These calculated values have been blurred a little, so none is exact.

[approximate HSE] The top of the highest hop in which the guest moves for vacancy-assisted diffusion of substitutional Mg on Ga sites in GaSb (F-43m, zinc-blende, q=-4) (remark: The guest and the vacancy have formal charges of one sign, so they may repel, and be kept together only by the definition; In r2SCAN a form with the empty site further from the guest, or the host further rearranged, lies up to 0.1 eV below the lowest compact form; The r2SCAN search in 128 sites also met a path whose top is at only about 1.6 eV) is 1.4 eV.
Note on a pair made of a P-for-Si substitution and a P-for-Si substitution in sinoite (Si2N2O): binding energy (positive if they attract) (P_Si(+1) + P_Si(+1) → P_Si–P_Si(+2)) with approximate r²SCAN is -0.96 eV.
Entry for the 1T-TaS2/monolayer WSi2N4 contact (remark: this method failed a lab check: a barrier's change between two contacts, against spectra): approximate r2SCAN+rVV10 with HSE06 band edges electron barrier = 2.4 eV.
Question: For vacancy-assisted diffusion of substitutional Se on As sites in GaAs (F-43m, zinc-blende, q=+2) (remark: The guest and the vacancy have formal charges of one sign, so they may repel, and be kept together only by the definition), what is the migration barrier (in all three dimensions) in approximate r²SCAN? Answer: about 2.82 eV.
For the GaAsSb (Sb content 31.25%)–GaAsSb (Sb content 62.5%) heterointerface, (110) orientation, at the in-plane lattice constant of InP, we find the approximate HSE06 with spin–orbit coupling electron barrier from the first layer into the second to be 0.58 eV.
According to approximate HSE, the metastable transition level below conduction band (+1/0) for a pair made of a F-for-O substitution and interstitial H in C-type Y2O3 equals about 4.58 eV.
The upper bound on the migration barrier (in all three dimensions) for interstitial N (N_i) diffusion in Si (Fd-3m, diamond-cubic, q=+1) (remark: The lowest form's or the saddle's largest moves, in the smaller cell and then in HSE06, add up to over 0.8 Å, so HSE06's value is less sure), according to approximate r²SCAN, is 1.11 eV.
If you need the segregation energy (from the interior of GaN) for interstitial Cu at the AlN/GaN(0001) interface (areal density 2.85 × 10¹⁴ cm⁻²), approximate HSE gives 0.1 eV.
Method: approximate HSE06 (VASP, unrelaxed, spin orbit: False); property: shift of the electron barrier; structure: Sb for Si in plane 2 (site 4, with 1 Co and 4 Si as neighbours) at a contact of amorphous Co0.50Si0.50 on Si, sample 2; value: -0.60 eV.
According to approximate r2SCAN+rVV10 with HSE06 band edges, the hole barrier from the lower sheet into the upper for an AlOCl/InOBr heterobilayer (remark: this method failed a lab check: barrier for holes) equals 1.13 eV.
Approximate HSE | a P-on-In antisite in zinc-blende InP (F-43m) | transition level above valence band (+1/0) | 1.0 eV
Approximate r2SCAN+rVV10 with HSE06 band edges predicts the hole barrier from the lower sheet into the upper for a HfSeS/MoTe2 heterobilayer (remark: this method failed a lab check: barrier for holes) to be about 1.2 eV.
In this work, the segregation energy (from the interior of Si) for substitutional Pb on Ge or Si sites at the Si/Si0.75Ge0.25(001) heterointerface (areal density 1.66 × 10¹⁴ cm⁻²) (remark: the alloy is an ordered stand-in) at the approximate r²SCAN level is 0.0 eV.
Applied to the MgSSe (Se content 56.25%)–ZnSeTe (Te content 62.5%) heterointerface, (001) orientation, at the in-plane lattice constant of InP, approximate HSE06 with spin–orbit coupling gives the electron barrier from the first layer into the second as -0.17 eV.
Result for Fe replacing Al, Ga or In at the interface of In0.5Al0.5As grown on (001) In0.5Ga0.5As (areal density 1.44 × 10¹⁴ cm⁻²), approximate HSE level, shift of the band offsets (In0.5Al0.5As less In0.5Ga0.5As): 0.0 eV.
